compound & symmetry & functional & result \\
\hline
Au$_{8}$Ge$_{8}$KSc$_{6}$Sr & No. 156 & ML-DFT-r2SCAN & longitudinal sound speed 3.86 km/s \\
Bi$_{2}$CdNNiTa & No. 62 & ML-DFT-r2SCAN & absorption of a small sphere in water (400 to 700 nm) 11.8 μm²/μm³ \\
Gd$_{3}$LaO$_{12}$Ti$_{3}$ & No. 127 & ML-DFT-r2SCAN & predicted least direct gap slope with log volume -1.84 eV \\
Mg$_{4}$Zr$_{3}$ & No. 139 & ML-DFT-r2SCAN & reflectance (dip in reflectance) 56.7 % \\
Ge$_{6}$Mn$_{4}$Ru$_{7}$ & No. 229 & ML-DFT-r2SCAN & interband ε2 (0.75 eV) 37.2 \\
Nb$_{4}$Rh$_{3}$ & No. 166 & ML-DFT-r2SCAN & transverse sound speed 2.82 km/s \\
NS$_{3}$V$_{2}$ & No. 6 & ML-r2SCAN+rVV10 & volume 15.7 Å³/atom \\
CuPtY$_{4}$ & No. 123 & ML-DFT-r2SCAN & permittivity at 633 nm (ε2) 14.1 \\